ML-r²SCAN+U predicts that Sr3Mg2TaV4O17 [C2, #5] has a largest spin moment within a sphere of 0.63 μB.